monoclinic ReCu₃O₃N₂H (space group Pm) was studied in ML-r2SCAN+rVV10, where its predicted VBM–CBM gap equals 0.16 eV.